# Predictions of a model fitted to DFT for materials that may not exist

Crystal & Space group & System & Method & Remark & Result \\
\hline
Mg0.8125Zn0.1875Te/Hg0.6875Cd0.125Mg0.1875S0.0625Te0.9375 heterojunction, pseudomorphic on CdTe(001) & - & - & ML-HSE06 + spin-orbit coupling & this method failed a lab check & valence band step from Hg0.6875Cd0.125Mg0.1875S0.0625Te0.9375 to Zn0.1875Mg0.8125Te -0.68 eV \\
Ba2LuInTe5 & Cmc21 & - & ML-r2SCAN+rVV10 & - & mh* 0.70 mₑ \\
KFeBiW3O11 & P23 & - & ML-r2SCAN+U & - & bulk modulus 64 GPa \\
oxygen & P212121 & - & ML-r2SCAN+rVV10 & - & CBM effective mass 2.65 mₑ \\
CrIn3As4P2 & P-43m & migration of the In interstitial, ion charge: 3, path: the easiest & ML-r2SCAN+rVV10 on a learned potential's paths & - & Em 0.53 eV \\
C10H8O6Pb & C2/c & O vacancy, in the growth that favours it most & ML-r2SCAN with HSE06 band edges & further charges may be stable & formation energy (EF = Eg/2) 1.79 eV \\
Ni4Au5 (1 0 1) surface & I4/mmm & - & ML-DFT-r2SCAN & - & specific surface energy 1.28 J m-2 \\
MoS2Cl (2 0 1) surface & Cm & - & ML-r2SCAN+rVV10 & - & specific surface energy 0.25 J m-2 \\
Hg0.5Cd0.5Se/MgS0.375Se0.4375Te0.1875 on GaAs(110) & - & - & ML-HSE06 + spin-orbit coupling & this method failed a lab check & valence band step from MgS0.375Se0.4375Te0.1875 to Hg0.5Cd0.5Se 0.78 eV \\
Ni(As) alloy at 500 K & - & - & ML-DFT-r2SCAN & - & grain boundary segregation free energy -0.65 eV \\
interface between Ru(0001) and MgSiN2(010) (β-NaFeO2 structure) & - & - & ML-r2SCAN+rVV10 with HSE06 band edges & - & electron injection barrier 2.98 eV \\
Si8H7BF3Cs & Pca21 & - & ML-r2SCAN+rVV10 & - & mh* 2.17 mₑ \\